Estimated by a model fitted to DFT

crystal & functional & work of interfacial separation [J/m²] \\
\hline
TiSe(10$\bar{1}$0)/TaN(10$\bar{1}$0) [P$\bar{6}$m2] interface & ML-estimated r²SCAN+rVV10 & 0.69 \\